Estimated by a model fitted to DFT

CoGe₂(110) on YSi(001) by ML-estimated r²SCAN+rVV10 -> work per unit area to separate the interface into two free surfaces 2.74 J m-2
Fm-3m Th(111) on P63/mmc Ta2GaC(0001) by ML-estimated r²SCAN+rVV10 -> work per unit area to separate the interface into two free surfaces 3.65 J m-2